A fitted model's guesses for real and hypothetical materials (not simulated directly)

## Ag2ZnSiTe4 (space group I-4)
ML-r2SCAN shifted to the HSE06 gap results
zero-frequency electronic refractive index: 2.93

## zinc chloroborate (space group R3c)
ML-r2SCAN shifted to the HSE06 gap results
zero-frequency electronic refractive index: 1.69

## Sr2As6O11 (space group P4_2/mcm)
ML-r2SCAN shifted to the HSE06 gap results
zero-frequency electronic refractive index: 1.89

## Nb2Sr3S8 (space group P-3c1)
ML-r2SCAN shifted to the HSE06 gap results
zero-frequency electronic refractive index: 2.57

## Ce2TiO4Se (space group Pbcm)
ML-r2SCAN+U shifted to the HSE06 gap results
zero-frequency electronic refractive index: 2.27

## LiRbPuBr6 (space group P-31c)
ML-r2SCAN+rVV10 shifted to the HSE06 gap results
zero-frequency electronic refractive index: 1.81

## YZrTa3O11 (space group C2)
ML-r2SCAN shifted to the HSE06 gap results
zero-frequency electronic refractive index: 2.12

## ErCu(TeO3)2Br (space group P2_1/c)
ML-r2SCAN shifted to the HSE06 gap results
zero-frequency electronic refractive index: 1.98

## SrAl2TeO6 (space group C2/c)
ML-r2SCAN shifted to the HSE06 gap results
zero-frequency electronic refractive index: 1.81

## Na2ScFeBr4Cl4 (space group Cc)
ML-r2SCAN+rVV10 shifted to the HSE06 gap results
zero-frequency electronic refractive index: 1.87

## MgCdS2 (space group P1)
ML-r2SCAN shifted to the HSE06 gap results
zero-frequency electronic refractive index: 2.12

## NaCu2AsS4 (space group Pmn2_1)
ML-r2SCAN shifted to the HSE06 gap results
zero-frequency electronic refractive index: 2.64

## PbIn2Br8 (space group C2/m)
ML-r2SCAN+rVV10 shifted to the HSE06 gap results
zero-frequency electronic refractive index: 1.96

## C4H8CoNO4S2 (space group P2_1/c)
ML-r2SCAN+rVV10 shifted to the HSE06 gap results
zero-frequency electronic refractive index: 1.78

## mercury(II) hydroxide fluoride (space group P2_12_12_1)
ML-r2SCAN shifted to the HSE06 gap results
zero-frequency electronic refractive index: 1.83

## La(SeO4)F (space group P21/c)
ML-r2SCAN shifted to the HSE06 gap results
zero-frequency electronic refractive index: 1.71